Estimates for ideal, clean interfaces

With surrogate r²SCAN+rVV10, we obtain for the rhombohedral RbSmSe<sub>2</sub>(0001)/tetragonal TmOI(001) interface a work of separation W<sub>sep</sub> of 0.26 J m-2.

With surrogate r²SCAN+rVV10, we obtain for the CsCl-type YbIn(100)/orthorhombic HfSi(210) interface a work of separation W<sub>sep</sub> of 2.05 J m-2.

With surrogate r²SCAN+rVV10, we obtain for the monoclinic TaSe<sub>3</sub>(001)/antiperovskite Na<sub>3</sub>OCl(110) interface (remark: this method failed a lab check: work of separation) a work of separation W<sub>sep</sub> of 0.46 J m-2.

With surrogate r²SCAN+rVV10, we obtain for orthorhombic HfSi2(021) on orthorhombic Ag2BaSnSe4(010) (remark: this method failed a lab check: work of separation) a work of separation W<sub>sep</sub> of 1.11 J m-2.